Machine-learning estimates for materials that may not exist.

Fe2VS4 (C2/m), (20-1) surface | ML-r2SCAN | work function: 5.26 eV